# Approximate values from a learned model for known or invented materials (not simulated directly)

Calculations on GaSb covered by a-Hf₀.₉P₀.₁O₂.₀₅ with ML-r²SCAN with hybrid band edges (remark: a learned potential made the glass; this method failed a lab check) yield a conduction band offset (barrier for electrons) of 2.49 eV. Calculations on Si₃Ge covered by a-Y₀.₇Te₀.₃O₁.₆₅ with ML-r²SCAN with hybrid band edges (remark: a learned potential made the glass; this method failed a lab check) yield a conduction band offset (barrier for electrons) of 1.34 eV. Calculations on amorphous HfTiO4 on monolayer MoS2 with ML-r²SCAN with hybrid band edges (remark: a learned potential made the glass; this method failed a lab check) yield a conduction band offset (barrier for electrons) of 1.13 eV. Calculations on 4H-SiC covered by a-Hf₀.₆Lu₀.₄O₁.₃₁N₀.₃₃ with ML-r²SCAN with hybrid band edges (remark: a learned potential made the glass; this method failed a lab check) yield a conduction band offset (barrier for electrons) of 0.26 eV. Calculations on 4H-SiC covered by a-B₀.₅La₀.₅O₀.₉₁N₀.₃₉ with ML-r²SCAN with hybrid band edges (remark: a learned potential made the glass; this method failed a lab check) yield a conduction band offset (barrier for electrons) of 0.80 eV. With ML-r²SCAN with hybrid band edges, we obtain for amorphous Al0.9Sc0.1O1.5 on monolayer WS2 (remark: a learned potential made the glass; this method failed a lab check) a conduction band offset (barrier for electrons) of 1.93 eV. Calculations on 4H-SiC covered by a-TiZrO₄ with ML-r²SCAN with hybrid band edges (remark: a learned potential made the glass; this method failed a lab check) yield a conduction band offset (barrier for electrons) of -0.20 eV. Calculations on amorphous Sc0.6Zr0.4O1.7 on monolayer WS2 with ML-r²SCAN with hybrid band edges (remark: a learned potential made the glass; this method failed a lab check) yield a conduction band offset (barrier for electrons) of 1.99 eV. With ML-r²SCAN with hybrid band edges, we obtain for GaN covered by a-P₀.₈Sc₀.₂O₂.₃ (remark: a learned potential made the glass; this method failed a lab check) a conduction band offset (barrier for electrons) of 4.56 eV. Calculations on ML MoTe₂ covered by a-La₀.₉Lu₀.₁O₀.₉₁N₀.₃₉ with ML-r²SCAN with hybrid band edges (remark: a learned potential made the glass; this method failed a lab check) yield a conduction band offset (barrier for electrons) of 1.99 eV. Calculations on Ge covered by a-Hf₀.₇Zr₀.₃O₂ with ML-r²SCAN with hybrid band edges (remark: a learned potential made the glass; this method failed a lab check) yield a conduction band offset (barrier for electrons) of 2.50 eV. Calculations on InAs covered by a-HfO₂ with ML-r²SCAN with hybrid band edges (remark: a learned potential made the glass; this method failed a lab check) yield a conduction band offset (barrier for electrons) of 3.40 eV. Calculations on Si covered by a-Hf₀.₈Y₀.₂O₁.₆₃N₀.₁₈ with ML-r²SCAN with hybrid band edges (remark: a learned potential made the glass; this method failed a lab check) yield a conduction band offset (barrier for electrons) of 1.42 eV. Calculations on amorphous Si0.6Zr0.4O2 on AlGaAs2 with ML-r²SCAN with hybrid band edges (remark: a learned potential made the glass; this method failed a lab check) yield a conduction band offset (barrier for electrons) of 1.80 eV. Calculations on Ga₂AsP covered by a-Hf₀.₉Si₀.₁O₂ with ML-r²SCAN with hybrid band edges (remark: a learned potential made the glass; this method failed a lab check) yield a conduction band offset (barrier for electrons) of 1.84 eV. With ML-r²SCAN with hybrid band edges, we obtain for 4H-SiC covered by a-Ga₀.₅P₀.₅O₁.₇₁N₀.₁₉ (remark: a learned potential made the glass; this method failed a lab check) a conduction band offset (barrier for electrons) of 1.66 eV. Calculations on GaSb covered by a-Zr₀.₇Si₀.₃O₂ with ML-r²SCAN with hybrid band edges (remark: a learned potential made the glass; this method failed a lab check) yield a conduction band offset (barrier for electrons) of 2.19 eV. Calculations on GaN covered by a-B₀.₇Ge₀.₃O₁.₆₅ with ML-r²SCAN with hybrid band edges (remark: a learned potential made the glass; this method failed a lab check) yield a conduction band offset (barrier for electrons) of 3.12 eV. With ML-r²SCAN with hybrid band edges, we obtain for GaN covered by a-Nb₀.₉Ga₀.₁O₂.₄ (remark: a learned potential made the glass; this method failed a lab check) a conduction band offset (barrier for electrons) of 0.83 eV. With ML-r²SCAN with hybrid band edges, we obtain for Ge covered by a-Y₀.₇Mg₀.₃O₁.₃₅ (remark: a learned potential made the glass; this method failed a lab check) a conduction band offset (barrier for electrons) of 2.53 eV. With ML-r²SCAN with hybrid band edges, we obtain for InP covered by a-In₀.₉Hf₀.₁O₁.₅₅ (remark: a learned potential made the glass; this method failed a lab check) a conduction band offset (barrier for electrons) of -0.47 eV. With ML-r²SCAN with hybrid band edges, we obtain for InAs covered by a-B₀.₆P₀.₄O₁.₉ (remark: a learned potential made the glass; this method failed a lab check) a conduction band offset (barrier for electrons) of 5.11 eV. With ML-r²SCAN with hybrid band edges, we obtain for amorphous Hf0.6P0.4O2.2 on Si (remark: a learned potential made the glass; this method failed a lab check) a conduction band offset (barrier for electrons) of 2.28 eV. With ML-r²SCAN with hybrid band edges, we obtain for ML WSe₂ covered by a-Al₀.₈B₀.₂O₁.₅ (remark: a learned potential made the glass; this method failed a lab check) a conduction band offset (barrier for electrons) of 1.57 eV.